ML-r²SCAN gives InP(001) covered by Ti3Pd5 an interface energy of -0.03 J/m^2.
ML-r²SCAN+rVV10 with HSE06 band edges gives monoclinic As2Te3(100) on a tetragonal Ba2ZnN2(001) substrate a valence band lineup (As2Te3 measured from Ba2ZnN2) of -0.31 eV.
ML-r²SCAN with HSE06's shift predicts that amorphous Ta66Si22Ba12 oxide (remark: a learned potential made the glass; this method failed a lab check) has a predicted optical gap E_opt from Tauc extrapolation of 4.84 eV.
ML-r²SCAN with HSE06 band edges predicts that InGaAs2(110) covered by YPd3 (remark: this method failed a lab check) has an n-type Schottky barrier height of -0.04 eV.
ML-r²SCAN gives amorphous Sb5Se75S20 (remark: a learned potential made the glass) an ε(0) of 8.4.
ML-r²SCAN with HSE06 band edges gives S-site Cl in ordered CuAlSe0.5S1.5 in C2, monoclinic (growth conditions giving the lowest defect formation energy) (remark: further charges may be stable) an energy of defect formation with the Fermi level at the gap centre of 1.26 eV.
ML-r²SCAN gives glassy silicon magnesium oxynitride (Si0.88Mg0.12O1.487N0.262) (remark: a learned potential made the glass) an ε(0) of 5.15.
ML-r²SCAN gives the In3PO7 (011) surface in C2221, orthorhombic a surface energy σ of 0.99 J/m^2.